Estimates from a network trained on simulations for known or invented materials (not simulated directly)

| Formula | Space group | Case | Functional | Remark | Result |
|---|---|---|---|---|---|
| ZrS2 | P-3m1 | interstitial H | ML-r²SCAN+rVV10 with HSE06 band edges | further charges may be stable | transition level above valence band (+1/0) 1.67 eV |
| YTa₃N₆ | P2₁/m | interstitial H atom | an ML model of the study of a defect (r²SCAN, against HSE06's band edges) | further charges may be stable | defect's formation energy in mid-gap, under the growth that favours it 0.21 eV |